Approximate values from a learned model for materials that may not exist (not calculations):

With ML-r2SCAN, we obtain for Y3Mo8Ge [R3m] a states at Fermi level of 0.70 per eV per atom. Calculations on SrPd3Al2 [P6/mmm] with ML-r2SCAN yield a highest plasma frequency of 7.65 eV. With ML-r2SCAN, we obtain for Co6GaSc3Zr2 [R3m] a permittivity at 633 nm (ε1) of 5.8. Calculations on clinopyroxene NiCaGe2O6 with ML-r2SCAN+U and HSE06 yield a highest polar longitudinal frequency of 898 cm-1. With ML-r2SCAN+U shifted to the HSE06 gap, we obtain for MnRbF4 [P2_1/c] an onset of direct absorption at 1 per μm of 3.85 eV. With ML-r2SCAN, we obtain for Zn2WO7Se [C2/m] a widest phonon gap of 142 cm-1. With ML-r2SCAN, we obtain for MgZrAg2 [P4mm] a reflectance (550 nm) of 55.1 %. Calculations on Tc2FeAl3 [Pmmm] with ML-r2SCAN yield a permittivity at 633 nm (ε2) of 19.3.